A fitted model's guesses for known or invented materials (not calculations):

ZrAg4S4 in I-42m, #121, at 300 K by ML-r²SCAN+rVV10 → kL (no isotope scattering) 0.47 W m⁻¹ K⁻¹